Throughout this document, values are a machine-learned model's estimates of what the named functional would produce, not calculations or measurements. Some random noise has been added.

Within the surrogate r2SCAN approximation, the interfacial segregation energy for an interstitial Cr atom where ZrVSi meets Si(001) (remark: an idealized interface) takes the value about -2.5 eV.
For the segregation energy (final minus initial energy as the dopant leaves the semiconductor interior for the best interface site) of one N atom in place of a host Si atom at the boundary between Si(001) and a film of Lu (remark: an idealized interface), surrogate r2SCAN yields about -3.14 eV.
For the dopant segregation energy (positive if the dopant prefers the semiconductor interior to every interface site) of N at an interstitial site at the interface between Ti (hcp) and SiGe(001) (remark: an idealized interface), surrogate r2SCAN yields about -2.0 eV.
The segregation energy (negative when the best interface site is more stable than a site inside the semiconductor) that surrogate r2SCAN assigns to a single In atom replacing Ge at the buried interface of TiSi-covered Ge(110) (remark: an idealized interface) is -0.93 eV.
With exchange and correlation described by surrogate r2SCAN, the segregation energy (final minus initial energy as the dopant leaves the semiconductor interior for the best interface site) for the Sb-on-Si substitution at the interface that Si(001) forms with amorphous Ta0.6Si0.4O2.3 (remark: an idealized interface; a learned potential made the glass) is -0.7 eV.
Estimated segregation energy per dopant atom for substitutional As at an interface site in the Zr2Si/Ge(001) stack (remark: an idealized interface) (surrogate r2SCAN): about -1.3 eV.
Note that the surrogate r2SCAN bulk-to-interface transfer energy (dopant energy at the best interface site minus that in the semiconductor) for one Be atom in place of a host Si atom where CuAl meets Si(001) (remark: an idealized interface) is -1.27 eV.
Property: dopant segregation energy (positive if the dopant prefers the semiconductor interior to every interface site); system: Ca on SiGe(110) with the Ni_i defect at the interface (remark: an idealized interface); surrogate r2SCAN value: -0.7 eV.
Surrogate r2SCAN bulk-to-interface segregation energy for one B atom in an interstitial position in the interfacial region of GdSi/SiGe(001) (remark: an idealized interface): -3.2 eV.
